Surrogate-model predictions

formula; functional; remark; work of separation [J/m^2]
Fm-3m InTe (110) grown on P4/mmm PdHg (110); surrogate r²SCAN+rVV10; -; 1.37
Pm-3m ZrRh3(110) on P6/mmm YSi2(10-10); surrogate r²SCAN+rVV10; -; 4.56
P-3m1 SiTe2(01-11) on Pm-3m MgAu(100); surrogate r²SCAN+rVV10; -; 1.4
Fm-3m CaS (100) grown on R-3m LiCoO₂ (10-14); surrogate r²SCAN+rVV10; -; 0.64
P6/mmm LaZn5(0001) on Pm-3m HfIr3(110); surrogate r²SCAN+rVV10; -; 4.2
Fm-3m TiC(100) on Ibam SiS2(110); surrogate r²SCAN+rVV10; this method failed a lab check: work of separation; 0.3
Ga₂O₃ (11−20) (corundum structure)/Ba (110) interface; surrogate r²SCAN+rVV10; this method failed a lab check: a work of adhesion's change between two substrates; 2.05
P4/mbm Ta₃B₂ (100) grown on P4/mbm Nb₃B₂ (100); surrogate r²SCAN+rVV10; -; 8.09